Crystal	Method	Remark	Work of separation [J/m²]
MoP2(010)/PdCoO2(01-12)	ML-r2SCAN+rVV10	this method failed a lab check	1.58
Cmcm Ta3N5(001) on P6/mmm HfB2(11-20), fit 3	ML-r2SCAN+rVV10	this method failed a lab check	3.33
Te(10-10)/HfS2(0001)	ML-r2SCAN+rVV10	this method failed a lab check	0.24
Fm-3m Pd(111) on Fm-3m Au(100), fit 4	ML-r2SCAN+rVV10	this method failed a lab check	3.16
P42/nmc ZrO2(001) on P4/nmm LaOBr(001)	ML-r2SCAN+rVV10	this method failed a lab check	0.37
P63/mmc AuSn(10-11) on Fd-3m C(111)	ML-r2SCAN+rVV10	this method failed a lab check	3.23
MgI2(0001)/body-centered cubic W(110)	ML-r2SCAN+rVV10	this method failed a lab check	0.54
TaB2(10-11)/PtSi(100)	ML-r2SCAN+rVV10	this method failed a lab check	2.63
P4/nmm HfSiS(001) on Fd-3m Si(100), fit 3	ML-r2SCAN+rVV10	this method failed a lab check	0.73
FeB(001)/Ti3AlN(110)	ML-r2SCAN+rVV10	this method failed a lab check	5.22
Pt3Ge2(100)/YSi(001)	ML-r2SCAN+rVV10	this method failed a lab check	3.18
PtAl(100)/ZnSnAs2(110)	ML-r2SCAN+rVV10	this method failed a lab check	1.40